Machine-learning estimates, not calculations

Compound & Space group & Case & Method & Result \\
\hline
polar orthorhombic HfO2 & - & C on Hf's site next to Na on Hf's site & surrogate HSE06 & binding energy (positive if they attract) (C_Hf(+1) + Na_Hf(-1) → C_Hf–Na_Hf(0)) 1.76 eV \\
4H-SiC & P63mc & nearest-neighbor pair of interstitial nitrogen and a F_i interstitial & estimated HSE06 & binding energy (positive if they attract) (F_i(+1) + N_i(+1) → F_i–N_i(+2)) 1.7 eV \\